Surrogate-model predictions

[ML-r2SCAN+rVV10] Pm-3m Ti3AlC(100) on Pnma Ca2Ge(100) (remark: this method failed a lab check: work of separation): interface separation energy = 1.5 J m⁻²
[ML-r2SCAN+rVV10] trigonal BaMg₂As₂(0001) with a rhombohedral CdCl₂(0001) overlayer: interface separation energy = 0.2 J m⁻²
[ML-r2SCAN+rVV10] cubic GaAs(110) with a hexagonal LaSeF(101̄0) overlayer: interface separation energy = 0.4 J m⁻²
[ML-r2SCAN+rVV10] Fd-3m Si(110) on Cmc21 Ge2ON2(110): interface separation energy = 2.2 J m⁻²
[ML-r2SCAN+rVV10] cubic TiRu(100) with a cubic VTc(111) overlayer: interface separation energy = 4.9 J m⁻²
[ML-r2SCAN+rVV10] cubic YPtSb(110) with a tetragonal NbAs(001) overlayer (remark: this method failed a lab check: work of separation): interface separation energy = 3 J m⁻²
[ML-r2SCAN+rVV10] P6/mmm FeSn(0001) on Fm-3m MgSe(100) (remark: this method failed a lab check: work of separation): interface separation energy = 1 J m⁻²
[ML-r2SCAN+rVV10] hexagonal Hf₅Ge₃(101̄0) with a cubic ScRh₃(100) overlayer: interface separation energy = 5.6 J m⁻²
[ML-r2SCAN+rVV10] trigonal Ta₂C(0001) with a cubic TiTc(100) overlayer: interface separation energy = 5.6 J m⁻²
[ML-r2SCAN+rVV10] Hf(0001) on NaTaO3(010) (orthorhombic perovskite structure) (remark: this method failed a lab check: a work of adhesion's change between two substrates): work of interfacial separation per unit area = 1.4 J m⁻²
[ML-r2SCAN+rVV10] trigonal MgO₂H₂(0001) with a cubic AcH₂(111) overlayer (remark: this method failed a lab check: work of separation): interface separation energy = 0.1 J m⁻²
[ML-r2SCAN+rVV10] monoclinic Ir₄Si₅(001) with a cubic Na(110) overlayer: interface separation energy = 1.6 J m⁻²
[ML-r2SCAN+rVV10] trigonal Ba₅Ta₄O₁₅(0001) with a rhombohedral Ba₃P₂O₈(0001) overlayer: interface separation energy = 1.4 J m⁻²
[ML-r2SCAN+rVV10] cubic AuZn(100) with a rhombohedral Ni₃C(011̄2) overlayer: interface separation energy = 3.7 J m⁻²
[ML-r2SCAN+rVV10] CuPd(110) in contact with Ta₂C(0001) (remark: this method has passed no lab check, and failed one on pairs that react): work of interfacial separation per unit area = 4.9 J m⁻²
[ML-r2SCAN+rVV10] Sn(100) in contact with Sr-ended SrHfO₃(101) (remark: this method failed a lab check: a work of adhesion's change between two substrates): work of interfacial separation per unit area = 0.8 J m⁻²
[ML-r2SCAN+rVV10] cubic ZnAl₂O₄(100) with an orthorhombic YGe(111) overlayer (remark: this method failed a lab check: work of separation): interface separation energy = 2.2 J m⁻²
[ML-r2SCAN+rVV10] cubic Tl₂PtCl₆(110) with a cubic Ir(110) overlayer (remark: this method failed a lab check: work of separation): interface separation energy = 1.6 J m⁻²
[ML-r2SCAN+rVV10] Pm-3m Ba3SnO(110) on Fd-3m LaMg2(110): interface separation energy = 0.8 J m⁻²
[ML-r2SCAN+rVV10] F-43m CuCl(110) on Fm-3m NaCl(110): interface separation energy = 0.6 J m⁻²
[ML-r2SCAN+rVV10] cubic MnS(100) with a cubic YMg(100) overlayer (remark: this method failed a lab check: work of separation): interface separation energy = 2.1 J m⁻²
[ML-r2SCAN+rVV10] W(110) in contact with OsB₂(110) (remark: this method has passed no lab check, and failed one on pairs that react): work of interfacial separation per unit area = 5.2 J m⁻²
[ML-r2SCAN+rVV10] orthorhombic Ta₅B₆(010) with a cubic ErSb(100) overlayer: interface separation energy = 2.2 J m⁻²
[ML-r2SCAN+rVV10] cubic ScNiSb(110) with a hexagonal NbN(101̄0) overlayer (remark: this method failed a lab check: work of separation): interface separation energy = 1.9 J m⁻²
[ML-r2SCAN+rVV10] tetragonal Mg₂NF(001) with a tetragonal BaO₂(110) overlayer: interface separation energy = 1 J m⁻²
[ML-r2SCAN+rVV10] tetragonal Ca₄P₂O(001) with a cubic K₂Se(111) overlayer: interface separation energy = 0.5 J m⁻²
[ML-r2SCAN+rVV10] rhombohedral NaTmS₂(101̄4) with a cubic InTe(111) overlayer (remark: this method failed a lab check: work of separation): interface separation energy = 0.6 J m⁻²
[ML-r2SCAN+rVV10] hexagonal WSe₂(0001) with an orthorhombic Cs₂P₃(001) overlayer: interface separation energy = 0.2 J m⁻²
[ML-r2SCAN+rVV10] Ag(111) in contact with Sb₂O₃(100) (remark: this method failed a lab check: a work of adhesion's change between two substrates): work of interfacial separation per unit area = 0.3 J m⁻²
[ML-r2SCAN+rVV10] tetragonal SnO₂(110) with a rhombohedral MgCN₂(011̄2) overlayer: interface separation energy = 0.9 J m⁻²
[ML-r2SCAN+rVV10] cubic Cr(100) with a hexagonal PtSn(101̄0) overlayer: interface separation energy = 2.7 J m⁻²
[ML-r2SCAN+rVV10] La(001) on CaF2(110) (fluorite structure) (remark: this method failed a lab check: a work of adhesion's change between two substrates): work of interfacial separation per unit area = 0.6 J m⁻²